PtPd$_3$Mg$_2$(1 1 1) slab (Cmmm, #65) | ML-r²SCAN | WF: 4.26 eV